ML estimates for known or invented materials (not calculations)

ScNiSi–GaAs(110) interface
functional: ML-r2SCAN
interfacial energy per unit area (γ<sub>int</sub>): 0.41 J/m²

Pd<sub>2</sub>Ge–AlGaSb<sub>2</sub>(001) interface
functional: ML-r2SCAN
interfacial energy per unit area (γ<sub>int</sub>): 0.35 J/m²

Pd2B on AlN(10-10)
functional: ML-r2SCAN
interfacial energy per unit area (γ<sub>int</sub>): 1.82 J/m²

Nb<sub>3</sub>Pt–AlN(0001) interface
functional: ML-r2SCAN
interfacial energy per unit area (γ<sub>int</sub>): 2.30 J/m²

HfOs on α-Ga2O3(0001)
functional: ML-r2SCAN
interfacial energy per unit area (γ<sub>int</sub>): -0.78 J/m²

ScAg<sub>4</sub>–diamond(111) interface
functional: ML-r2SCAN
interfacial energy per unit area (γ<sub>int</sub>): 3.08 J/m²

NbPd<sub>3</sub>–InP(001) interface
functional: ML-r2SCAN
interfacial energy per unit area (γ<sub>int</sub>): 0.28 J/m²

ScRh<sub>3</sub>–AlGaAs<sub>2</sub>(110) interface
functional: ML-r2SCAN
interfacial energy per unit area (γ<sub>int</sub>): -0.09 J/m²

Cu2Sb on Si(001), with segregated La
functional: ML-r2SCAN
interfacial energy per unit area (γ<sub>int</sub>): 0.33 J/m²

Zr<sub>5</sub>Ge<sub>3</sub>–ZnO(0001) interface
functional: ML-r2SCAN
interfacial energy per unit area (γ<sub>int</sub>): -2.73 J/m²

Eu–ZnTe(001) interface
functional: ML-r2SCAN
interfacial energy per unit area (γ<sub>int</sub>): -4.10 J/m²

Au3Cu on CdSe(0001)
functional: ML-r2SCAN
interfacial energy per unit area (γ<sub>int</sub>): 0.60 J/m²

CoGa3 on Si(110)
functional: ML-r2SCAN
interfacial energy per unit area (γ<sub>int</sub>): 0.83 J/m²

GdB<sub>6</sub>–BeTe(110) interface
functional: ML-r2SCAN
interfacial energy per unit area (γ<sub>int</sub>): 0.81 J/m²

Ta5Sb4 on Si(110)
functional: ML-r2SCAN
interfacial energy per unit area (γ<sub>int</sub>): 0.97 J/m²

Nb<sub>2</sub>Se<sub>3</sub>–AlGaSb<sub>2</sub>(110) interface
functional: ML-r2SCAN
interfacial energy per unit area (γ<sub>int</sub>): 0.57 J/m²

VB<sub>2</sub>–AlGaN<sub>2</sub>(0001) interface
functional: ML-r2SCAN
interfacial energy per unit area (γ<sub>int</sub>): 1.63 J/m²

Hf2Si on ZnO(0001)
functional: ML-r2SCAN
interfacial energy per unit area (γ<sub>int</sub>): -4.41 J/m²

V<sub>3</sub>Ir–GaN(000-1) interface
functional: ML-r2SCAN
interfacial energy per unit area (γ<sub>int</sub>): 1.53 J/m²

Co–β-Ga<sub>2</sub>O<sub>3</sub>(100) interface
functional: ML-r2SCAN
interfacial energy per unit area (γ<sub>int</sub>): 2.71 J/m²

CaPb<sub>3</sub>–AlN(10-10) interface
functional: ML-r2SCAN
interfacial energy per unit area (γ<sub>int</sub>): 1.41 J/m²

LaC2 on GaN(10-10)
functional: ML-r2SCAN
interfacial energy per unit area (γ<sub>int</sub>): 0.67 J/m²

Sr–GaSb(110) interface
functional: ML-r2SCAN
interfacial energy per unit area (γ<sub>int</sub>): -2.56 J/m²

NiAs–Ge(001) interface
functional: ML-r2SCAN
interfacial energy per unit area (γ<sub>int</sub>): 0.84 J/m²